Crystal & Space group & System & Method & Remark & Formation energy with Fermi level at valence band top (charge 0) [eV] \\
\hline
MoTe$_{2}$ & P$\bar{6}$m2, hexagonal & substitutional Mn impurity at the Mo site, Δμ at the growth limit of lowest defect ΔH$_{f}$ & ML-r2SCAN+rVV10 with HSE06 band edges & further charges may be stable & 1.28 \\
Bi$_{2}$TiO$_{5}$ & P3m1, trigonal & substitutional Pb impurity at the Bi site, Δμ at the growth limit of lowest defect ΔH$_{f}$ & ML-r2SCAN with HSE06 band edges & further charges may be stable & 1.13 \\
AgBiPdS$_{3}$ & P2$_{1}$2$_{1}$2$_{1}$, orthorhombic & substitutional Sr impurity at the Ag site, Δμ at the growth limit of lowest defect ΔH$_{f}$ & ML-r2SCAN+rVV10 with HSE06 band edges & further charges may be stable & 1.76 \\
Be3GeS5 & C2221 & S vacancy, in the growth that favours it most & ML-r2SCAN+rVV10 with HSE06 band edges & further charges may be stable & 1.61 \\
ordoñezite (ZnSb$_{2}$O$_{6}$) & - & substitutional N impurity at the O site, Δμ at the growth limit of lowest defect ΔH$_{f}$ & ML-r2SCAN with HSE06 band edges & further charges may be stable & 3.35 \\
MgZrV$_{2}$O$_{8}$ & I$\bar{4}$m2, tetragonal & vanadium-site vacancy, Δμ at the growth limit of lowest defect ΔH$_{f}$ & ML-r2SCAN with HSE06 band edges & further charges may be stable & 6.18 \\
Ba$_{2}$Mg(BO$_{3}$)$_{2}$ & R$\bar{3}$m, rhombohedral & substitutional La impurity at the Ba site, Δμ at the growth limit of lowest defect ΔH$_{f}$ & ML-r2SCAN with HSE06 band edges & further charges may be stable & 1.88 \\
GaSiO$_{3}$ & P$\bar{3}$1m, trigonal & Si-site vacancy, Δμ at the growth limit of lowest defect ΔH$_{f}$ & ML-r2SCAN with HSE06 band edges & further charges may be stable & 8.90 \\
BeO & P6$_{3}$mc, hexagonal & substitutional C impurity at the O site, Δμ at the growth limit of lowest defect ΔH$_{f}$ & ML-r2SCAN with HSE06 band edges & further charges may be stable & 5.36 \\
KBiO(SO4) & P-1 & Sb on O's site, in the growth that favours it most & ML-r2SCAN with HSE06 band edges & further charges may be stable & 3.85 \\
Sc$_{2}$SeS$_{2}$ & Immm, orthorhombic & substitutional H impurity at the S site, Δμ at the growth limit of lowest defect ΔH$_{f}$ & ML-r2SCAN with HSE06 band edges & further charges may be stable & 2.09 \\
As2Se3 & Pnma & Au on Se's site, in the growth that favours it most & ML-r2SCAN+rVV10 with HSE06 band edges & further charges may be stable & 1.10 \\
perovskite YScO$_{3}$ & - & substitutional N impurity at the O site, Δμ at the growth limit of lowest defect ΔH$_{f}$ & ML-r2SCAN with HSE06 band edges & further charges may be stable & 2.30 \\
ordered In$_{0.125}$Al$_{0.875}$As & I4/m, tetragonal & substitutional Pr impurity at the In site, Δμ at the growth limit of lowest defect ΔH$_{f}$ & ML-r2SCAN with HSE06 band edges & further charges may be stable & 2.05 \\
LaNbO$_{4}$ & P2/c, monoclinic & interstitial O, Δμ at the growth limit of lowest defect ΔH$_{f}$ & ML-r2SCAN with HSE06 band edges & further charges may be stable & 2.23 \\
Rb2Li14Pb3O14 & Immm & Cd on Li's site, in the growth that favours it most & ML-r2SCAN with HSE06 band edges & further charges may be stable & 2.05 \\
Mg2CdHgTe4 & I-42m & Cd on Hg's site, in the growth that favours it most & ML-r2SCAN+rVV10 with HSE06 band edges & further charges may be stable & -0.03 \\
Ba$_{8}$In$_{5}$Ta$_{5}$O$_{27}$ & P$\bar{3}$m1, trigonal & substitutional N impurity at the O site, Δμ at the growth limit of lowest defect ΔH$_{f}$ & ML-r2SCAN with HSE06 band edges & further charges may be stable & 2.64 \\
CaSiO$_{3}$ & C2/c, monoclinic & interstitial H atom, Δμ at the growth limit of lowest defect ΔH$_{f}$ & ML-r2SCAN with HSE06 band edges & further charges may be stable & 2.99 \\
RhBrS & P2$_{1}$/c, monoclinic & substitutional Ga impurity at the S site, Δμ at the growth limit of lowest defect ΔH$_{f}$ & ML-r2SCAN with HSE06 band edges & further charges may be stable & 1.75 \\
Cu2CdSnTe3Se & Cm & Y on Cu's site, in the growth that favours it most & ML-r2SCAN+rVV10 with HSE06 band edges & further charges may be stable & 2.76 \\
cubic Ca$_{2}$Ge & - & interstitial H atom, Δμ at the growth limit of lowest defect ΔH$_{f}$ & ML-r2SCAN with HSE06 band edges & further charges may be stable & 1.03 \\
CaMo$_{2}$O$_{5}$ & P2$_{1}$/c, monoclinic & interstitial Ca, Δμ at the growth limit of lowest defect ΔH$_{f}$ & ML-r2SCAN with HSE06 band edges & further charges may be stable & 4.32 \\
BaGe2B6 & R3m & Ga on Ge's site, in the growth that favours it most & ML-r2SCAN with HSE06 band edges & further charges may be stable & 0.97 \\